Machine-learning estimates, not calculations

Q: What does ML-estimated HSE06 give for a Ti atom occupying an In site next to Ti on the Zn site in InGaZnO4 [P2/m] (an ordered alloy)?
A: The complex binding energy for total charge +3 is -0.43 eV.

Q: What does surrogate HSE06 give for an oxygen interstitial beside zinc replacing a silicon atom in 4H-SiC?
A: The binding energy (positive if they attract) (between neutral defects) is 1.44 eV.

Q: What does estimated HSE06 give for the nearest-neighbour pair of one Mn atom in place of a host Al atom and the Al_i defect in wurtzite AlN [P63mc]?
A: The defect-pair binding energy for Mn_Al(-1) + Al_i(+2) → Mn_Al–Al_i(+1) is 2.68 eV.

Q: What does ML-HSE06 give for a C atom occupying an O site beside an Al atom occupying a Sc site in cubic Sc2O3 [Ia-3]?
A: The binding energy (positive if they attract) (Al_Sc(0) + C_O(+4) → Al_Sc–C_O(+4)) is 1.72 eV.

Q: What does estimated HSE06 give for a single C interstitial and K at an interstitial site on neighbouring sites in HfZrO4 [Pc] (an ordered alloy)?
A: The binding energy, neutral complex from neutral partners is 2.18 eV.

Task: estimate the surrogate HSE06 result for the Zn_Ga-Co_i pair in cubic GaAs.
Answer: pair binding energy at total charge 0 0.45 eV

Q: What does ML-estimated HSE06 give for C on Zr's site next to Li on Zr's site in zircon, ZrSiO4?
A: The energy released by the reaction C_Zr(0) + Li_Zr(-3) → C_Zr–Li_Zr(-3) is 0.64 eV.

Q: What does ML-HSE06 give for Se on O's site next to interstitial N in monoclinic HfO2?
A: The pair binding energy at total charge +5 is -0.33 eV.

Q: What does surrogate HSE06 give for interstitial Cu next to interstitial Cu in zinc-blende ZnTe?
A: The binding energy, neutral complex from neutral partners is 1.15 eV.

Task: estimate the ML-predicted HSE06 result for the first-neighbour pair formed by N at an interstitial site and the Ca-on-Ga substitution in β-Ga2O3 [C2/m].
Answer: charge-neutral pair binding energy 2.34 eV

Q: What does ML-predicted HSE06 give for substitutional Re on the Sr sublattice beside substitutional N on the O sublattice in tetragonal SrTiO3 [I4/mcm]?
A: The binding energy associated with N_O(+3) + Re_Sr(+3) → N_O–Re_Sr(+6) is 0.44 eV.

Task: estimate the estimated HSE06 result for Li occupying one Ga site as a nearest neighbour of La substituting for Ga in zinc-blende GaP.
Answer: charge-conserving binding energy for La_Ga(0) + Li_Ga(-1) → La_Ga–Li_Ga(-1) 0.3 eV

Q: What does ML-predicted HSE06 give for F on N's site next to Re on B's site in h-BN [P63/mmc]?
A: The complex binding energy, F_N(+1) + Re_B(+1) → F_N–Re_B(+2) is 1.28 eV.

Q: What does surrogate HSE06 give for a nearest-neighbor pair of titanium on the germanium site and sodium substituting for germanium in quartz-type GeO2?
A: The energy lowering upon pairing, Na_Ge(+1) + Ti_Ge(0) → Na_Ge–Ti_Ge(+1) is 0.85 eV.

Task: estimate the surrogate HSE06 result for interstitial Cr next to interstitial Li in diamond cubic Si.
Answer: binding energy for E_F pinned at the valence band's top -0.17 eV

Q: What does surrogate HSE06 give for F at a site normally held by O paired with substitutional Si on the Sn site at nearest-neighbour distance in tetragonal rutile SnO2?
A: The fixed-charge binding energy (q = +1) is 0.43 eV.